Values estimated by a neural network for known or invented materials (not simulated directly):

Q: What does ML-DFT-r2SCAN give for cubic Zr3Nb2MoRu3 [Fm-3m]?
A: The states at the Fermi level is 0.454 per eV per atom.

Q: What does ML-DFT-r2SCAN give for cubic La4CaSb3O12 [Im-3m]?
A: The states at the Fermi level is 0.148 per eV per atom.

Task: estimate the ML-DFT-r2SCAN result for orthorhombic Ca3AgIn [Cmcm].
Answer: states at the Fermi level 0.621 per eV per atom

Task: estimate the ML-r2SCAN+rVV10 result for Bi2Sb2S3 [R-3m].
Answer: states at the Fermi level 0.0370 per eV per atom

Task: estimate the ML-r2SCAN+rVV10 result for monoclinic Rb3Pb2NpSe6 [C2/m].
Answer: states at the Fermi level 0.368 per eV per atom

Task: estimate the ML-DFT-r2SCAN result for orthorhombic Sc5Pt2Te2 [Cmce].
Answer: states at the Fermi level 0.682 per eV per atom

Task: estimate the ML-DFT-r2SCAN result for tetragonal NdHf5In2CuRu4 [P4/mmm].
Answer: states at the Fermi level 0.409 per eV per atom

Q: What does ML-DFT-r2SCAN give for Ca3Pt2As3 [Cmcm]?
A: The states at the Fermi level is 0.241 per eV per atom.

Task: estimate the ML-DFT-r2SCAN result for tetragonal Mn4Si [I4/m].
Answer: states at the Fermi level 0.606 per eV per atom

Q: What does ML-DFT-r2SCAN give for orthorhombic Ca7Co2Au2 [Imm2]?
A: The states at the Fermi level is 0.466 per eV per atom.

Task: estimate the ML-DFT-r2SCAN result for orthorhombic LaCa6Ni6 [Immm].
Answer: states at the Fermi level 0.583 per eV per atom

Task: estimate the ML-DFT-r2SCAN result for orthorhombic Ag3InSb2 [Cmcm].
Answer: states at the Fermi level 0.342 per eV per atom

Task: estimate the ML-DFT-r2SCAN result for YbMg14Sc5Rh2Au [I23].
Answer: states at the Fermi level 0.675 per eV per atom

Q: What does ML-DFT-r2SCAN give for BaAu3Al4 [P21]?
A: The states at the Fermi level is 0.316 per eV per atom.

Task: estimate the ML-DFT-r2SCAN result for orthorhombic Y6ReRh5 [Cmmm].
Answer: states at the Fermi level 0.461 per eV per atom

Q: What does ML-DFT-r2SCAN give for Fe2Ni5Pd [I4/mmm]?
A: The states at the Fermi level is 0.524 per eV per atom.